ML-r²SCAN+rVV10 predicts that amorphous Si64B36 at 2.896 g/cm³ (remark: a learned potential made the glass) has a Young's modulus of 195 GPa.
ML-r²SCAN+rVV10 gives amorphous As49N6O7H38 (at.%, mass density 1.809 g cm⁻³) (remark: a learned potential made the glass) a Young's modulus of 33 GPa.
ML-r²SCAN+rVV10 gives amorphous Si27Se43Pb30 (remark: a learned potential made the glass) a Young's modulus of 22 GPa.
ML-r²SCAN+rVV10 predicts that amorphous SiO2–TiO2–Al2O3 (72.4 mol% SiO2, 19.5 mol% TiO2, 8.1 mol% Al2O3) (remark: a learned potential made the glass) has a Young's modulus of 69 GPa.
ML-r²SCAN+rVV10 gives amorphous Ga84Zn16 oxide (remark: a learned potential made the glass) a Young's modulus of 109 GPa.
ML-r²SCAN+rVV10 gives amorphous Y2O3-La2O3 (molar ratio 95:5) (remark: a learned potential made the glass) a Young's modulus of 108 GPa.
ML-r²SCAN predicts that amorphous Fe71B18Nb11 (remark: a learned potential made the glass; the modulus is about 15% above a fully relaxed glass's) has a Young's modulus of 165 GPa.
ML-r²SCAN+rVV10 gives amorphous Al2O3–TiO2–HfO2–MgO (39.9 mol% Al2O3, 36.4 mol% TiO2, 18.2 mol% HfO2, 5.6 mol% MgO) (remark: a learned potential made the glass) a Young's modulus of 148 GPa.